{"formula": "C₁₀H₆Pt₄O₅Zn", "sg": "P1̄", "xc": "ML-r2SCAN+rVV10", "mean electron effective mass [electron masses]": 1.85}
{"formula": "Ca₂TaVO₆", "sg": "P2₁/m", "xc": "ML-r2SCAN+U", "mean electron effective mass [electron masses]": 1.78}
{"formula": "H₃ZnCoO₆", "sg": "P1̄", "xc": "ML-r2SCAN+U", "mean electron effective mass [electron masses]": 8.2}
{"formula": "Cs2Cd2O3", "sg": "P21/c", "xc": "ML-DFT-r2SCAN", "mean electron effective mass [electron masses]": 0.277}
{"formula": "Sr₂YBiO₆", "sg": "C2/m", "xc": "ML-DFT-r2SCAN", "mean electron effective mass [electron masses]": 0.60}
{"formula": "Dy(NO3)3", "sg": "P21/c", "xc": "ML-r2SCAN+rVV10", "mean electron effective mass [electron masses]": 3.9}
{"formula": "BeGa₂Te₄", "sg": "I4̄2m", "xc": "ML-DFT-r2SCAN", "mean electron effective mass [electron masses]": 0.269}
{"formula": "Nd₂B₂Cl₂O₅", "sg": "P1", "xc": "ML-DFT-r2SCAN", "mean electron effective mass [electron masses]": 2.15}
{"formula": "CsK₂Rb₃Na₈Li₄Sb₆", "sg": "C2/c", "xc": "ML-r2SCAN+rVV10", "mean electron effective mass [electron masses]": 0.186}
{"formula": "BiSiBO₅", "sg": "P3₁", "xc": "ML-DFT-r2SCAN", "mean electron effective mass [electron masses]": 1.69}
{"formula": "WSi₂P₄", "sg": "P1", "xc": "ML-DFT-r2SCAN", "mean electron effective mass [electron masses]": 0.46}
{"formula": "K₃NaCa₂Sc₃Mo₄F₂₆", "sg": "P1̄", "xc": "ML-r2SCAN+U", "mean electron effective mass [electron masses]": 9.5}
{"formula": "LiAlBr4", "sg": "P21/c", "xc": "ML-DFT-r2SCAN", "mean electron effective mass [electron masses]": 0.42}
{"formula": "AgAsS₂", "sg": "R3̄m", "xc": "ML-r2SCAN, without spin-orbit coupling, over all directions", "mean electron effective mass [electron masses]": 0.223}
{"formula": "ordered Rb₂S₀.₅Te₀.₅", "sg": "P4/mmm", "xc": "ML-r2SCAN+rVV10", "mean electron effective mass [electron masses]": 0.36}
{"formula": "RbB5P2Br6", "sg": "P-1", "xc": "ML-r2SCAN+rVV10", "mean electron effective mass [electron masses]": 1.78}
{"formula": "Ra₂AsCl", "sg": "R3̄m", "xc": "ML-r2SCAN+rVV10", "mean electron effective mass [electron masses]": 0.43}
{"formula": "Na₃ZnTcO₄F₄", "sg": "P2₁2₁2₁", "xc": "ML-r2SCAN+rVV10", "mean electron effective mass [electron masses]": 15.3}
{"formula": "Tl₂TeO₂F₄", "sg": "C2/m", "xc": "ML-DFT-r2SCAN", "mean electron effective mass [electron masses]": 0.83}
{"formula": "Sr₄SiAs₄", "sg": "P4₂/nmc", "xc": "ML-r2SCAN+rVV10", "mean electron effective mass [electron masses]": 0.59}
{"formula": "Ta₃TeI₃Br₄", "sg": "P3m1", "xc": "ML-r2SCAN+rVV10", "mean electron effective mass [electron masses]": 2.03}
{"formula": "CsMgRhF₆", "sg": "Imma", "xc": "ML-DFT-r2SCAN", "mean electron effective mass [electron masses]": 2.8}
{"formula": "C₂H₁₀GaN", "sg": "C2/c", "xc": "ML-r2SCAN+rVV10", "mean electron effective mass [electron masses]": 1.05}
{"formula": "Ag₃FrF₆", "sg": "P2₁/c", "xc": "ML-DFT-r2SCAN", "mean electron effective mass [electron masses]": 5.4}